Estimates for ideal, clean interfaces

- Pd(100)/Pd3B(010): surrogate r²SCAN+rVV10 work of separation per unit area 2.96 J m-2